Neither calculated nor measured, every value below is a machine-learned model's estimate of what the named method would find. Some random noise has been added.

ML-DFT-HSE06 predicts the binding energy (positive if they attract) (between neutral defects) for Ag on Ti's site next to Te on O's site in rutile TiO2 (P42/mnm) to be about 3.3 eV.
Based on ML-DFT-HSE06, the E_bind (neutral defects, energy cost of separating the pair) for a vacancy of Se next to Si on Se's site in zinc-blende ZnSe (F-43m) is estimated at 2.4 eV.
When a tantalum interstitial defect paired with substitutional silicon on the oxygen site in quartz-type germanium oxide is treated with ML-DFT-HSE06, the complex binding energy (positive if bound) for neutral defects is about 2.0 eV.
The ML-DFT-HSE06 functional places the pairing energy (neutral pair from neutral constituents, positive if bound) for a H interstitial neighboring a substitutional Pt impurity at the Cu site in cuprite red copper oxide at 1.5 eV.
Question: For a vacancy of O next to Bi on Ge's site in rutile GeO2 (P42/mnm), what is the binding energy Eb (neutral defects, positive means attraction) in ML-DFT-HSE06? Answer: 2.4 eV.
